Rough figures, taken from calculations and perturbed at random

Crystal & Symmetry & System & Method & Remark & Result \\
\hline
hafnium silicate & I4$_{1}$/amd & migration of the S interstitial, zircon-type, doubly negative & approximate r²SCAN & In r2SCAN a form with the displaced host atom further from the guest, or the host further rearranged, lies up to 0.7 eV below the lowest compact form & [0 0 1] migration barrier 0.58 eV \\
ordered Hf$_{0.5}$Zr$_{0.5}$O$_{2}$ & Pc & Ga$_{Hf}$-Si$_{Hf}$ pair, an ordered alloy & approximate HSE06 & the host may rearrange around Ga_Hf–Si_Hf(+1) & E(+/0) - E$_{VBM}$ 0.87 eV \\
4H-SiC & P63mc & Mg on Si's site next to a vacancy of Si & approximate HSE06 & Mg_Si–v_Si can rearrange into a lower defect; v_Si can rearrange into a lower defect & complex binding energy (Mg$_{Si}^{+}$ + V$_{Si}^{0}$ ⇌ (Mg$_{Si}$–V$_{Si}$)$^{+}$, positive = bound) 1.68 eV \\
alpha-quartz silica & - & Hf$_{Si}$-Cu$_{i}$ pair & approximate HSE06 & - & E(2+/+) - E$_{VBM}$ 1.57 eV \\
zinc-blende boron nitride & - & C$_{B}$-Si$_{B}$ pair & approximate HSE06 & - & complex binding energy (C$_{B}^{+}$ + Si$_{B}^{+}$ ⇌ (C$_{B}$–Si$_{B}$)$^{2+}$, positive = bound) -0.79 eV \\
baddeleyite (zirconium dioxide) & - & N$_{O}$-N$_{O}$ pair & approximate HSE06 & - & E(+/2-) - E$_{VBM}$ 2.6 eV \\
alpha-aluminum oxide & R-3c & N$_{O}$-N$_{O}$ pair & approximate HSE06 & - & E(-/2-) - E$_{VBM}$ 3.92 eV \\
Si2N2O & Cmc21 & C on N's site next to N on O's site & approximate HSE06 & - & complex binding energy (C$_{N}^{0}$ + N$_{O}^{0}$ ⇌ (C$_{N}$–N$_{O}$)$^{0}$, positive = bound) 0.29 eV \\
zinc sulphide & F-43m & V$_{S}$-mediated O$_{S}$ diffusion, zinc-blende, doubly positive & approximate HSE06 & - & migration barrier in all three dimensions 1.78 eV \\
rutile germania & P4$_{2}$/mnm & Ga$_{Ge}$-H$_{i}$ pair & approximate HSE06 & - & complex binding energy (Fermi level at the conduction band minimum, positive = bound) 0.64 eV \\
monoclinic hafnia & - & N$_{O}$-N$_{O}$ pair & approximate HSE06 & - & E$_{CBM}$ - E(2+/+) 2.71 eV \\
yttria & Ia-3 & V$_{Y}$-mediated Ca$_{Y}$ diffusion, bixbyite, net charge -4 & approximate HSE06 & The guest and the vacancy have formal charges of one sign, so they may repel, and be kept together only by the definition & migration barrier in all three dimensions 2.26 eV \\